Estimates, from a fitted model

# ML-estimated shear modulus [GPa]; ML-estimated enthalpy of formation from the elements [eV/atom]; ML-estimated thermal conductivity [W/(m K)]
LaNi<sub>5.77</sub>Ru<sub>0.1</sub> is 61 -0.23 27
Bi<sub>2</sub>Si<sub>2</sub>O<sub>7</sub> (space group C2/m, monoclinic) is 44 -2.26 2.3
AlRhB is 100 -0.60 27
Dy<sub>0.5</sub>Er<sub>0.5</sub> is 26 -0.07 10
Ba<sub>2</sub>As<sub>2</sub>O<sub>7</sub> is 25 -2.39 2.0
Ti<sub>10</sub>Ga<sub>6</sub>N is 72 -0.63 3.7
Cr<sub>3</sub>Pd<sub>7</sub> is 66 -0.10 26
Mn<sub>2.43</sub>Fe<sub>0.47</sub>Ca<sub>0.12</sub>Tb<sub>0.198</sub>Al<sub>1.782</sub>Ti<sub>3</sub>O<sub>12</sub> is 80 -2.97 2.5
Ti<sub>2</sub>N<sub>2</sub>O is 90 -2.05 7.7
Yb(FeB)<sub>2</sub> is 79 -0.38 11
TiCr<sub>2</sub>O<sub>8</sub> is 28 -2.03 3.2
SrDy2In2O7 is 69 -2.96 2.1
Na3B5Au9 is 30 -0.08 23
Ce<sub>2</sub>Hf<sub>3</sub>SnGe<sub>3</sub>C is 59 -0.81 3.2
BeGa<sub>2</sub>O<sub>4</sub> (space group Pnma, orthorhombic) is 110 -2.52 12